Machine-learning estimates, not calculations

Within ML-r2SCAN+rVV10, P6/mmm YbSi2(11-20) on P6/mmm YCu5(11-21) is found to have an interfacial work of separation of 2.45 J/m^2. the V(110)–ZrC(001) (rock salt structure) interface was studied in ML-r2SCAN+rVV10 (remark: this method has passed no lab check, and failed one on pairs that react), where its interfacial work of separation equals 3.95 J/m^2. Within ML-r2SCAN+rVV10, cubic C(111) on top of hexagonal MgTe(10-10) is found to have an interfacial work of separation of 1.65 J/m^2. Within ML-r2SCAN+rVV10, cubic ZrIr3(111) on top of hexagonal Pd2Si(0001) is found to have an interfacial work of separation of 3.84 J/m^2. Within ML-r2SCAN+rVV10, tetragonal ZrSiS(001) on top of cubic V3Sb(110) is found to have an interfacial work of separation of 2.67 J/m^2. R-3m PdCoO2(01-15) on P6222 TaGe2(0001) was studied in ML-r2SCAN+rVV10, where its interfacial work of separation equals 2.95 J/m^2. cubic YIr2(111) on top of B2 TbMg(110) was studied in ML-r2SCAN+rVV10, where its interfacial work of separation equals 2.85 J/m^2. body-centered tetragonal In(110) on top of cubic LuMg(100) was studied in ML-r2SCAN+rVV10, where its interfacial work of separation equals 2.35 J/m^2. monoclinic Pt5Se4(001) on top of tetragonal BaHI(001) was studied in ML-r2SCAN+rVV10 (remark: this method failed a lab check: work of separation), where its interfacial work of separation equals 0.35 J/m^2. Pnma Co2Si(100) on Pca21 ZrO2(100) was studied in ML-r2SCAN+rVV10 (remark: this method failed a lab check: work of separation), where its interfacial work of separation equals 2.14 J/m^2. CrB-type TaB(010) on top of cubic Mo3Ge(100) was studied in ML-r2SCAN+rVV10, where its interfacial work of separation equals 5.15 J/m^2. Within ML-r2SCAN+rVV10, orthorhombic Co2Si(100) on top of cubic NaF(100) (remark: this method failed a lab check: work of separation) is found to have an interfacial work of separation of 0.93 J/m^2. Within ML-r2SCAN+rVV10, fluorite-type NiSi2(111) on top of orthorhombic MoP2(111) is found to have an interfacial work of separation of 1.95 J/m^2. Within ML-r2SCAN+rVV10, orthorhombic V3B4(110) on top of hexagonal Zn(10-10) is found to have an interfacial work of separation of 2.55 J/m^2. Within ML-r2SCAN+rVV10, tetragonal Sn(101) on top of tetragonal Ba4As2O(001) (remark: this method failed a lab check: work of separation) is found to have an interfacial work of separation of 1.05 J/m^2. D022 NbGa3(001) on top of anti-Ruddlesden–Popper Ca4Bi2O(001) was studied in ML-r2SCAN+rVV10 (remark: this method failed a lab check: work of separation), where its interfacial work of separation equals 1.01 J/m^2. Within ML-r2SCAN+rVV10, I41md NbP(103) on R-3 Pd20Te7(11-20) is found to have an interfacial work of separation of 2.48 J/m^2. Within ML-r2SCAN+rVV10, orthorhombic AuSn4(001) on top of δ-ZnCl2(110) (remark: this method failed a lab check: work of separation) is found to have an interfacial work of separation of 0.4 J/m^2. Within ML-r2SCAN+rVV10, antiperovskite Ti3AlC(100) on top of tetragonal Sn(101) is found to have an interfacial work of separation of 2.3 J/m^2. Within ML-r2SCAN+rVV10, orthorhombic Sr2Si(100) on top of orthorhombic SrCaSi(100) is found to have an interfacial work of separation of 1.47 J/m^2. orthorhombic ZrGe2(021) on top of CsCl-type PrCd(100) was studied in ML-r2SCAN+rVV10, where its interfacial work of separation equals 2.55 J/m^2. Within ML-r2SCAN+rVV10, hexagonal Ti(0001) on top of orthorhombic Pd2B(101) is found to have an interfacial work of separation of 4.67 J/m^2. Within ML-r2SCAN+rVV10, trigonal Mg3Nb6O11(11-20) on top of cubic PbSe(110) is found to have an interfacial work of separation of 1.27 J/m^2. Within ML-r2SCAN+rVV10, the Au(111)–C(0001) (graphite structure) interface (remark: this method failed its lab check) is found to have an interfacial work of separation of 0.47 J/m^2.